The following values are all machine-learning estimates of the named functional's results, rather than calculations or measurements. Some random noise has been added.

The short answer is that the surrogate HSE binding energy (positive if they attract) (between neutral defects) for a defect pair of P substituting for O and Sb substituting for O ($\mathrm{P_{O}}$–$\mathrm{Sb_{O}}$) in anatase titanium(IV) oxide (No. 141) is about 1.4 eV.
Applied to the CuPd(110)/VN(001) (rock salt structure) stack with 0.25 ML of O between the layers (remark: not checked against measurements), surrogate r²SCAN gives the impurity-modified work of separation as 0.6 J/m^2.
Here the interface segregation energy (lowest-energy interface site minus semiconductor bulk site) for a substitutional B atom at the plane of contact between Mo3Ga and Si(110) (remark: an idealized interface) is given by surrogate r²SCAN as -1.53 eV.
[surrogate r²SCAN] The segregation energy (minimum dopant energy over interface sites minus its energy within the semiconductor) for Bi on a host lattice site at the plane of contact between TaNi2Ga and Si(110) (remark: an idealized interface) is -1.0 eV.
The surrogate HSE binding energy (positive if they attract) (between neutral defects) for the Pd$_{i}$–Au$_{i}$ pair in zinc blende SiGe (ordered arrangement of the alloy atoms) is 0.9 eV.
Density functional theory with surrogate r²SCAN puts the interface segregation energy (lowest-energy interface site minus semiconductor bulk site) for Ga on a host lattice site sitting between the Ga2O3 film and the Si3Ge(001) surface (remark: an idealized interface; a learned potential made the glass) at -0.1 eV.
The table lists the surrogate HSE interstitial binding energy (relative to the existing neutral cluster and a distant neutral interstitial, positive if bound) for the Pt interstitial trapped by a vacancy whose nearest neighbours include two C in diamond cubic Si (Fd-3m, No. 227) as 3.9 eV.
For a substitutional Ge atom located at the Si(111)/Bi boundary (remark: an idealized interface), surrogate r²SCAN gives the interfacial segregation energy (energy at the preferred interface site, taking the semiconductor interior as zero) as about 0.0 eV.
For reference, the surrogate HSE binding energy (positive if they attract) (between neutral defects) for the Bi(O)-B(Ti) complex in anatase TiO2 (I41/amd) is about 3.4 eV.
Result for the W(110)/TiC(001) (rock salt structure) stack with S at 0.92 monolayer coverage between the layers (remark: this method has passed no lab check, and failed one on pairs that react), surrogate r²SCAN+rVV10 level, separation energy per unit area (after relaxation, impurity kept on the side that minimizes the energy): 1.6 J/m^2.
Entry for carbon substituting for oxygen complexed with a manganese interstitial (C_O–Mnᵢ) in cubic scandia (Ia-3): surrogate HSE E_b (neutral pair from neutral constituents, energy cost of separating the pair) = about 4.8 eV.
Density functional theory with surrogate HSE puts the binding energy (positive if they attract) (between neutral defects) for the (Na_Ti–Au_i) defect complex in rutile titania (P42/mnm) at 2.8 eV.
Note that the surrogate HSE E$_{b}$ (energy cost of separating the pair) for neutral pair from neutral constituents for a pair made of sulfur at the silicon position and lanthanum at the silicon position in zincblende Si$_{0.5}$Ge$_{0.5}$ (F$\bar{4}$3m, compositionally ordered alloy) is 1.49 eV.
In the surrogate r²SCAN description of the Te_Si substitutional defect where Rh2Si meets Si(111) (remark: an idealized interface), the bulk-to-interface transfer energy (dopant energy at the best interface site minus that in the semiconductor) is -1.8 eV.
For the Br_{Ge}–Sb_{Ge} pair in zinc-blende Si0.5Ge0.5 (an ordered alloy), the binding energy (positive if they attract) (between neutral defects) at the surrogate HSE level of theory is about 0.7 eV.
For F<sub>O</sub>–Bi<sub>Sc</sub> in C-type Sc<sub>2</sub>O<sub>3</sub>, the E<sub>bind</sub> for neutral defects (> 0 is attractive) expected from surrogate HSE is 0.9 eV.
The value we adopt for the surrogate HSE E_b (neutral defects, energy cost of separating the pair) of Ag on Si's site next to Y on Ge's site in zinc-blende SiGe (F-43m, an ordered alloy) is about 1.7 eV.
